compound & space group & case & functional & remark & result \\
\hline
R-3c GaF3(01-12) on P-3m1 CaMg2As2(10-11) & - & - & ML-r2SCAN+rVV10 with HSE06 band edges & - & conduction band offset (GaF3 relative to CaMg2As2) -0.9 eV \\
Na3Sb & P63/mmc & - & ML-r2SCAN and r2SCAN+rVV10 & - & electronic contribution to the polarizability 18 Å³ per formula unit \\
Ba2Ga2MgLa & P-3m1 & - & ML-DFT-r2SCAN & - & mean atomic volume 33 Å^3/atom \\
Ti2VCrPdPt15 & Pmm2 & - & ML-DFT-r2SCAN & - & elastic constant C11 368 GPa \\
yellow TlI(010)/cubic SrTiO3(100) heterostructure & - & - & ML-r2SCAN+rVV10 with HSE06 band edges & - & conduction band offset (TlI relative to SrTiO3) 0.6 eV \\
Pd6Ge2Ru & P-62m & - & ML-DFT-r2SCAN & - & interband imaginary permittivity ε″ at 0.5 eV 84 \\
Rh2Sn3CuAlSc2 & Ima2 & - & ML-DFT-r2SCAN & - & predicted electronic band gap E_g with SOC included 0.0 eV \\
Hf5O6 & Cmmm & neutral point defect V_Hf, Hf-rich conditions & ML-DFT-r2SCAN & - & change in total magnetization 0.0 μ_B \\
Co4Sr2Y3 & C2/m & - & ML-DFT-r2SCAN & - & bulk modulus −V(∂P/∂V) 38 GPa \\
Li3OF & Pnma & - & ML-DFT-HSE06 & - & predicted electronic band gap E_g with SOC included 6.7 eV \\
Ti3C2N & P6/mmm & - & ML-DFT-r2SCAN & - & interband imaginary permittivity ε″ at 1 eV 14 \\
SrGe2As2 & P42mc & - & ML-r2SCAN+rVV10 and r2SCAN & - & Fröhlich polaron constant α of conduction electrons 0.5 \\
IrK3H6 & Fm-3m & - & ML-DFT-HSE06 & - & predicted minimum vertical gap between the valence and conduction bands 4.6 eV \\
NiSnB2O6 & R-3 & neutral point defect V_O & ML-r2SCAN+U & - & total magnetic moment change ΔM upon vacancy formation 0.00 μ_B \\
Na3V4B10F2 & R-3m & - & ML-DFT-r2SCAN & - & spectral reflectance R(λ) at 633 nm 41 % \\
CuBaP2O7 & Pmna & - & ML-DFT-r2SCAN & - & highest LO phonon frequency at Γ 1237 cm^-1 \\
In4Ni8Ba3 & P63mc & - & ML-DFT-r2SCAN & - & compressional wave velocity 3.7 km s⁻¹ \\
Mn3Pd2Ba3 & Cmcm & - & ML-DFT-r2SCAN & - & interband imaginary permittivity ε″ at 5 eV 3.9 \\
SnGe2S6 & C2/c & - & ML-r2SCAN + spin-orbit coupling & - & CB spin-splitting coefficient α 0.000 eV Å \\
Sr9Nb2(As3)As9 & P-1 & - & ML-r2SCAN shifted to the HSE06 gap & - & birefringence at a wavelength of 589 nm 0.7 \\
junction between In0.3125Al0.6875N and GaN on a (0001) Al0.1875Ga0.8125N substrate & - & - & ML-HSE06 + spin-orbit coupling & - & predicted energy gap of In0.3125Al0.6875N 2.9 eV \\
V3CoO8 & Cm & - & ML-r2SCAN+U shifted to the HSE06 gap & - & birefringence at a wavelength of 589 nm 0.6 \\
Sn2TeS & P21/m & - & ML-DFT-r2SCAN & - & E_g (r2SCAN, no SOC) 0.5 eV \\
Mg3CaGeN4 & I41/a & point defect Al_Mg, growth conditions most conducive to defect formation & ML-r2SCAN with HSE06 band edges & further charges may be stable & E_f(q = 0, E_F = E_VBM) 1.5 eV \\
Au8Li4Ca & I4/mmm & - & ML-DFT-r2SCAN & - & bulk modulus −V(∂P/∂V) 81 GPa \\
MoU2K2O10 & P21/c & - & ML-DFT-r2SCAN & - & refractive index anisotropy (Δn) 0.08 \\
CaSn3Nd4O12 & C2 & - & ML-r2SCAN+U shifted to the HSE06 gap & - & direct optical absorption coefficient α at λ = 589 nm 0 per μm \\
Ni6LaSi4 & P-6m2 & - & ML-DFT-r2SCAN & - & interband imaginary permittivity ε″ at 1.5 eV 19 \\
TaMnSe4 & P2/m & - & ML-r2SCAN+rVV10 & - & luminous transmittance T_lum for a 10 nm thin film 46 % \\
Gd2Ge2O7 & P1 & - & ML-DFT-r2SCAN & - & largest local moment 7 μ_B \\
UPt3Cs2S6 & Fmmm & - & ML-r2SCAN+rVV10 shifted to the HSE06 gap & - & refractive index n in the crystallographic c direction at λ = 589 nm 2.6 \\
Ta3Bi3Sb9IrO32 & P21/m & evaluated at temperature T = 300 K & ML-DFT-r2SCAN & - & isochoric volumetric heat capacity 2.4 MJ/(m³ K) \\